Pm-3m NiAl(110) on R-3c AlF3(10-14), fit 3 | ML-r2SCAN+rVV10 (remark: this method failed a lab check) | work of separation (WoS): 0.63 J/m2
K<sub>4</sub>CuAu<sub>3</sub>Ge<sub>4</sub>S<sub>16</sub> in Cmmm | ML-r²SCAN | formation energy: -0.58 eV per atom
amorphous Si–Al–Ti–O (24 at.% Si, 8.7 at.% Al, 2.1 at.% Ti and 65.2 at.% O) | an ML model of a learned potential | mass density (ρ): 2.31 g cm⁻³
calcium gold antimonide (Ca<sub>3</sub>Au<sub>2</sub>Sb) in P-3m1, (0001)-oriented surface | ML-r²SCAN | electron work function: 2.66 eV
potassium thallium chromium oxide (KTlCr<sub>2</sub>O<sub>8</sub>) in P-3 | ML-r²SCAN | formation energy: -1.70 eV per atom
Sc-Au compound ScAu in P4/mmm, (101)-oriented surface | ML-r²SCAN | surface energy σ: 1.24 J/m2
HfZrPo<sub>4</sub> in P2<sub>1</sub> | ML-r²SCAN | electrical resistivity at 300 K: 91 uOhm cm
calcium gold germanide (CaAu<sub>2</sub>Ge<sub>2</sub>) in I4/mmm | ML-r²SCAN (remark: without LO-TO splitting) | highest-frequency Γ mode without LO–TO splitting: 242 1/cm
ZrBeGe in P63/mmc | ML-r²SCAN | electrical resistivity at 300 K: 15.3 uOhm cm
amorphous B–Si–Y–O–N (20.3 at.% B, 13.1 at.% Si, 6.4 at.% Y, 48.2 at.% O and 12 at.% N) | ML-r2SCAN with HSE06's shift (remark: a learned potential made the glass; this method failed a lab check) | estimated Tauc gap: 5.39 eV
ScPt<sub>3</sub> (100) (Pm-3m)/SrAu<sub>2</sub>O<sub>4</sub> (100) (I4<sub>1</sub>/a) interface | ML-r2SCAN+rVV10 (remark: this method failed a lab check) | work of separation (WoS): 3.88 J/m2
Si<sub>3</sub>Ge<sub>3</sub>N<sub>8</sub> in P31c | ML-r²SCAN | formation energy: -0.66 eV per atom
amorphous GaGeSiTe (atomic ratio Ga:Ge:Si:Te = 7:18:16:59) | ML-r2SCAN+D3 (remark: a learned potential made the glass) | E<sub>form</sub>: -0.01 eV per atom
KBiGe<sub>2</sub>O<sub>6</sub> in I4mm | ML-r2SCAN, without spin-orbit coupling, over all directions | average electron effective mass: 0.70 m_e
sodium silver palladium oxide (Na<sub>2</sub>Ag<sub>4</sub>Pd<sub>3</sub>O<sub>9</sub>) in Cc | ML-r2SCAN+U | average electron effective mass: 1.35 m_e
ScAuSn (110) (F-43m) on top of LiI (110) (Fm-3m) | ML-r2SCAN+rVV10 with HSE06 band edges | hole barrier from ScAuSn into LiI: 3.18 eV
CuAl in Pm-3m, neutral Cu vacancy, Cu-rich | ML-r²SCAN | defect formation enthalpy ΔH<sub>f</sub>: -0.06 eV
SnZr on amorphous Al2O3 | ML-r²SCAN (remark: a learned potential made the glass) | unrelaxed W<sub>sep</sub>: 1.02 J/m2
Sm<sub>5</sub>Ge<sub>11</sub>Ta<sub>4</sub> in P-6m2 | ML-r²SCAN | shear elastic modulus: 68 GPa
amorphous Al57Mg27As16 oxide | ML-r2SCAN+rVV10 (remark: a learned potential made the glass) | E-modulus: 127 GPa
indium hafnium selenide (InHfSe<sub>3</sub>) in P-31m, (0001)-oriented surface | ML-r2SCAN+rVV10 | VBM depth below vacuum: 5.37 eV
MoO<sub>3</sub>·H<sub>2</sub>O in P1, at T = 300 K | ML-r²SCAN | k<sub>L</sub> (no isotope scattering): 3.6 W m⁻¹ K⁻¹
fcc Zn, interstitial zinc (Zn<sub>i</sub>) diffusion, path: the easiest | ML-r2SCAN on a learned potential's paths | migration energy: 0.01 eV
LiCd<sub>2</sub>Zn<sub>2</sub>AlS<sub>6</sub> in P2<sub>1</sub>, substitutional fluorine on the sulfur site (F<sub>S</sub>) | an ML model of the study of a defect (r2SCAN+rVV10, against HSE06's band edges, with one trapped carrier's self-interaction removed) (remark: further charges may be stable) | mid-gap defect formation energy in the most favourable chemical-potential limit: 1.10 eV
In (101)–YPO<sub>4</sub> (100) (zircon structure) interface | ML-r2SCAN+rVV10 with HSE06 band edges | n-SBH: 3.18 eV
tantalum platinum sulfide (Ta<sub>2</sub>Pt<sub>3</sub>S<sub>8</sub>) in Pbam, substitutional tungsten on the tantalum site (W<sub>Ta</sub>) | ML-HSE (remark: further charges may be stable) | (+/0) donor level above the valence band: 1.06 eV
Mg in Fm-3m, dilute Ge solute | ML-r²SCAN | impurity solution energy relative to its pure element: -0.26 eV
lanthanum gallium oxide (LaGaO<sub>3</sub>) in Pnma, neutral vacant lanthanum site (Va<sub>La</sub>), lanthanum chemical potential at its upper limit | ML-r²SCAN | defect formation enthalpy ΔH<sub>f</sub>: 13.53 eV
strontium zinc gallium sulfide (SrZnGa<sub>2</sub>S<sub>5</sub>) in P2<sub>1</sub>2<sub>1</sub>2<sub>1</sub>, (001)-oriented surface | ML-r²SCAN | VBM depth below vacuum: 5.50 eV
indium tantalum telluride (In<sub>3</sub>TaTe<sub>4</sub>) in I-43m | ML-r2SCAN+rVV10 (remark: without LO-TO splitting) | highest-frequency Γ mode without LO–TO splitting: 209 1/cm
BaGe<sub>2</sub>O<sub>5</sub> in Cmce, substitutional phosphorus on the germanium site (P<sub>Ge</sub>) | ML-r2SCAN with HSE06 band edges (remark: further charges may be stable) | (+/0) donor level above the valence band: 3.91 eV
ThAlGe in Cmcm, (111) surface | ML-r²SCAN | surface energy σ: 1.09 J/m2